Neural-network predictions for known or invented materials (not calculations):

## Cs3Lu3Mg3Al2Te12 [P1]
ML-r2SCAN meta-GGA results
hole mass: 1.09 m_e

## cubic O [Pa3̄, cubic]
ML-r²SCAN+rVV10 results
hole mass: 6.3 m_e

## rhombohedral Cs₃Au₃As₂ [R3̄m, rhombohedral]
ML-r²SCAN+rVV10 results
hole mass: 0.81 m_e

## ZrWTeO8 [P1]
an ML model of a calculation of effective masses (r²SCAN on HSE06's structure, without spin-orbit coupling) results
mean hole mass: 4.2 mₑ

## monoclinic NaCaNiScSi₄O₁₂ [C2, monoclinic]
ML-r2SCAN meta-GGA results
hole mass: 10.6 m_e

## hexagonal Rb₂K₁₂Se₇ [P6̄, hexagonal]
ML-r²SCAN+rVV10 results
hole mass: 6.6 m_e

## triclinic Zn₂As₄O₁₂·8H₂O [P1̄, triclinic]
ML-r2SCAN meta-GGA results
hole mass: 9.1 m_e

## monoclinic Rb₃TlTh₂S₆ [C2/m, monoclinic]
ML-r²SCAN+rVV10 results
hole mass: 1.10 m_e

## trigonal C₂₆H₃₈CuN₄O₈ [P3, trigonal]
ML-r²SCAN+rVV10 results
hole mass: 23.6 m_e

## monoclinic K₄CeS₅ [P2₁/c, monoclinic]
ML-r²SCAN+rVV10 results
hole mass: 5.7 m_e

## monoclinic Sr₆As₂PCl₃ [C2/m, monoclinic]
ML-r²SCAN+rVV10 results
hole mass: 2.82 m_e

## monoclinic Fe₂Ni₂I₆ClF [Pm, monoclinic]
ML-r²SCAN+U+rVV10 results
hole mass: 1.50 m_e

## MgTe3O8 [P21/m]
ML-r²SCAN+U results
hole mass: 2.13 m_e

## tetragonal Y₇ScO₁₂ [P4₂22, tetragonal]
ML-r2SCAN meta-GGA results
hole mass: 6.5 m_e

## hexagonal PrFeRu₂O₇ [P6̄2c, hexagonal]
ML-r²SCAN+U results
hole mass: 4.9 m_e

## orthorhombic BaSrScWO₅N [Imm2, orthorhombic]
ML-r2SCAN meta-GGA results
hole mass: 1.36 m_e

## orthorhombic YMn₃Zn₄CuGe₂O₁₇ [I222, orthorhombic]
ML-r2SCAN meta-GGA results
hole mass: 8.9 m_e

## C19H16AuIN2 [Cc]
ML-r²SCAN+rVV10 results
hole mass: 7.7 m_e

## FeS3P3 [P21]
ML-r2SCAN meta-GGA results
hole mass: 6.1 m_e

## monoclinic AgCrF₄ [C2/c, monoclinic]
ML-r²SCAN+U results
hole mass: 6.9 m_e

## monoclinic CdScO₃ [C2/c, monoclinic]
ML-r²SCAN+U results
hole mass: 3.4 m_e

## monoclinic KLi(CN)₂ [C2/c, monoclinic]
ML-r2SCAN meta-GGA results
hole mass: 5.7 m_e

## monoclinic NaLa₆OsI₁₂ [Cc, monoclinic]
ML-r²SCAN+rVV10 results
hole mass: 5.6 m_e

## rhombohedral RaThAs₂ [R3̄m, rhombohedral]
ML-r²SCAN+rVV10 results
hole mass: 0.53 m_e